Estimates for ideal, clean interfaces

| compound | functional | remark | work of separation [J/m²] |
|---|---|---|---|
| tetragonal Y2BiO2(001) on a cubic Fe(100) substrate | estimated r2SCAN+rVV10 | - | 2.16 |
| orthorhombic Fe3C(010) on a tetragonal CuBSe2(103) substrate | estimated r2SCAN+rVV10 | this method failed a lab check: work of separation | 1.99 |